These calculated values have been blurred a little, so none is exact

Q: What does approximate HSE06 give for a nearest-neighbor pair of a hydrogen atom at an interstitial site and a La_Hf substitution in HfO2 (space group Pca21)?
A: The binding energy, neutral complex from neutral partners is 5.11 eV.